To the reader: each result here is what a machine-learned model estimates the named functional would give, not a calculation or measurement. Some random noise has been added.

Question: For a complex of a La vacancy and a substitutional W impurity at the Al site in rhombohedral perovskite AlLaO3, what is the pairing energy (neutral defects, positive if bound) in surrogate HSE06? Answer: about 2.49 eV.
For P on N's site next to interstitial Fe in wurtzite GaN (P63mc), we find the surrogate HSE06 Eb (isolated defects minus complex) for neutral defects to be 1.7 eV.
When the vacancy-Al pair (Va_N–Al_i) in zincblende BN is treated with surrogate HSE06, the binding energy for neutral defects (isolated defects minus complex) is 5.1 eV.
In this work, the binding energy of the complex for neutral defects (energy released on pairing) for a pair made of vanadium substituting for Sc and a Cl interstitial in C-type Sc2O3 at the surrogate HSE06 level is about 5.3 eV.
The predicted association energy (neutral defects, energy cost of separating the pair) for interstitial Co next to interstitial Mn in ceria (CeO2) (Fm-3m), using surrogate HSE06, is about 1.29 eV.
The surrogate HSE06 number for the complex binding energy for neutral pair from neutral constituents (energy cost of separating the pair) of an Ag–Na defect pair (Ag_Zn–Na_Zn) in zinc blende ZnS (F-43m, #216) is about 0.4 eV.
The defect-pair binding energy (all species neutral, positive for attraction) for As substituting for S and an extra Cl atom on the monolayer in adjacent positions in the 1L WS2 lattice, according to surrogate HSE06, is about 2.1 eV.
The surrogate HSE06 number for the pair binding energy for neutral defects (> 0 is attractive) of Sb_{In}–Sb_{In} in cubic indium(III) oxide is about -0.51 eV.
